# Neural-network predictions for materials that may not exist (not simulated directly)

When a WTe2(001) contact to AlInP2(100) [zincblende (110)] is calculated with ML-r²SCAN+rVV10 with HSE06 band edges (remark: this method failed a lab check), the barrier height Φ_Bn is 1.08 eV.

When Immm Ti3B4(001) on Pm-3m LaAlO3(110) is calculated with ML-r²SCAN+rVV10 with HSE06 band edges (remark: this method failed a lab check), the barrier height Φ_Bn is 0.56 eV.

We ran ML-r²SCAN+rVV10 with HSE06 band edges on a NbP(001) contact to hexagonal BN(0001) (remark: this method failed a lab check) and found that its barrier height Φ_Bn is 2.05 eV.

When a WN(10-10) contact to SeO2(100) is calculated with ML-r²SCAN+rVV10 with HSE06 band edges (remark: this method failed a lab check), the barrier height Φ_Bn is 1.13 eV.

We ran ML-r²SCAN+rVV10 with HSE06 band edges on an YB12(110) contact to Sc2Se3(001) (remark: this method failed a lab check) and found that its barrier height Φ_Bn is 0.26 eV.

When a Cu(100) contact to YSF(0001) is calculated with ML-r²SCAN+rVV10 with HSE06 band edges (remark: this method failed a lab check), the barrier height Φ_Bn is 0.99 eV.

We ran ML-r²SCAN+rVV10 with HSE06 band edges on a Ni3Ge(110) contact to La2Zr2O7(110) (remark: this method failed a lab check) and found that its barrier height Φ_Bn is 2.01 eV.

When Pbcn V2C(010) on R-3m RbTmS2(0001), fit 2 is calculated with ML-r²SCAN+rVV10 with HSE06 band edges (remark: this method failed a lab check; 4f levels left out), the barrier height Φ_Bn is 2.88 eV.

We ran ML-r²SCAN+rVV10 with HSE06 band edges on a monoclinic MoO2(010) contact to BaSiF6(10-10) (remark: this method failed a lab check) and found that its barrier height Φ_Bn is 4.91 eV.

When a TiAl(101) contact to BaCO3(100) is calculated with ML-r²SCAN+rVV10 with HSE06 band edges (remark: this method failed a lab check), the barrier height Φ_Bn is 2.00 eV.

We ran ML-r²SCAN+rVV10 with HSE06 band edges on a CoSi2(111) contact to GaAs(100) (remark: this method failed a lab check) and found that its barrier height Φ_Bn is 0.89 eV.

We ran ML-r²SCAN+rVV10 with HSE06 band edges on a LiPd(10-11) contact to SnO2(100) (remark: this method failed a lab check) and found that its barrier height Φ_Bn is -0.45 eV.